Machine-learning estimates for possibly hypothetical materials (not first-principles results)

We ran ML-r2SCAN+rVV10 on 2L-AgBiP2Se6 (remark: this method failed a lab check) and found that its W_sep is 0.262 J/m^2.

We ran ML-r2SCAN+rVV10 on bilayer ZrBr (remark: this method failed a lab check) and found that its W_sep is 0.277 J/m^2.